Within an ML model of a learned potential, amorphous Ge$_{9}$Te$_{42}$S$_{49}$ is found to have a mass density of 4.11 g/cm³. amorphous Y71Si24Ti5 oxide was studied in an ML model of a learned potential, where its mass density equals 4.52 g/cm³. amorphous As$_{35}$Sb$_{6}$Te$_{24}$Se$_{35}$ was studied in an ML model of a learned potential, where its mass density equals 4.83 g/cm³. Within an ML model of a learned potential, amorphous Si$_{27}$Te$_{14}$Se$_{59}$ is found to have a mass density of 3.46 g/cm³. amorphous Ga$_{18}$Si$_{11}$Te$_{71}$ was studied in an ML model of a learned potential, where its mass density equals 5.01 g/cm³. Within an ML model of a learned potential, amorphous As52Sr48 oxide is found to have a mass density of 4.17 g/cm³. amorphous 64.1SiO$_{2}$·23.7Al$_{2}$O$_{3}$·4.5La$_{2}$O$_{3}$·7.7TiO$_{2}$ was studied in an ML model of a learned potential, where its mass density equals 2.74 g/cm³. Within an ML model of a learned potential, amorphous Ga$_{72}$Si$_{9}$Te$_{19}$ is found to have a mass density of 4.86 g/cm³. amorphous Ga$_{13}$Si$_{6}$As$_{22}$Te$_{37}$S$_{22}$ was studied in an ML model of a learned potential, where its mass density equals 4.46 g/cm³. Within an ML model of a learned potential, amorphous Si$_{0.86}$Ta$_{0.14}$O$_{1.035}$N$_{0.69}$ is found to have a mass density of 3.50 g/cm³. Within an ML model of a learned potential, amorphous Al49Y20Si17Ta14 oxide is found to have a mass density of 4.18 g/cm³. amorphous 75SiO$_{2}$·15La$_{2}$O$_{3}$·10Al$_{2}$O$_{3}$ was studied in an ML model of a learned potential, where its mass density equals 3.37 g/cm³. Within an ML model of a learned potential, amorphous Si91La5Ta4 oxynitride with 17% N is found to have a mass density of 2.83 g/cm³. amorphous Se86Ti14 oxynitride with 40% N was studied in an ML model of a learned potential, where its mass density equals 3.85 g/cm³. Within an ML model of a learned potential, amorphous Si$_{0.52}$Al$_{0.37}$Ti$_{0.11}$O$_{1.556}$N$_{0.173}$ is found to have a mass density of 2.60 g/cm³. Within an ML model of a learned potential, amorphous As$_{16}$Sb$_{14}$Se$_{58}$S$_{12}$ is found to have a mass density of 4.40 g/cm³.